Estimates from a network trained on simulations for known or invented materials (not first-principles results)

Q: What does ML-r2SCAN+rVV10 with HSE06 band edges give for B on Sn's site in PbSnTe2 (R3m) (in the growth that favours it most) (remark: further charges may be stable)?
A: The defect formation enthalpy with the Fermi energy at midgap is 2.0 eV.